A fitted model's guesses for possibly hypothetical materials (not calculations)

We ran ML-DFT (r2SCAN) on Ag4CuAu in P4/mmm and found that its estimated band gap is 0.0 eV.
When Fe7Ti5O18 in P1 is calculated with ML-r2SCAN+U, with HSE06's ε∞, the static permittivity is 23.
When FePSe3 in bilayer form is calculated with ML-r2SCAN+rVV10 (remark: this method failed a lab check), the work of separation is 0.28 J/m².
We ran ML-DFT (r2SCAN) on YCdGaS4 in Imma and found that its mean electron mass is 0.19 m_e.
We ran ML-r2SCAN+rVV10 on BaNa2SnO4 in Ama2 and found that its hole mass is 5 m_e.
When V3B2 in contact with AlP(001) is calculated with ML-DFT (r2SCAN), the interface energy is 1.5 J/m².
We ran ML-HSE06 + SOC on GaAs0.75P0.25/AlAs on a (110) ZnSe substrate (remark: this method failed a lab check) and found that its hole barrier from the first layer into the second is 0.5 eV.
We ran ML-DFT (r2SCAN) on V_O^{×} in C9H3BrOS2 in P-1 (O-rich conditions) and found that its defect formation energy is 2.8 eV.
When V_Mn^{×} in MnBa in Fm-3m (Mn-rich conditions) is calculated with ML-DFT (r2SCAN), the defect formation energy is 0.5 eV.
When Mo3Lu on an a-HfSiO4 substrate is calculated with ML-DFT (r2SCAN) (remark: a learned potential made the glass), the unrelaxed work of separation is 2.3 J/m².
We ran ML-DFT (r2SCAN) on amorphous P2O5-Sc2O3-TiO2-SrO (24.6 mol% TiO2, 12.3 mol% Sc2O3 and 11.5 mol% SrO, balance P2O5) (remark: a learned potential made the glass) and found that its static dielectric constant is 8.
We ran ML-DFT (r2SCAN) on Ag3Sb in contact with CdSe(0001) and found that its interface energy is 0.4 J/m².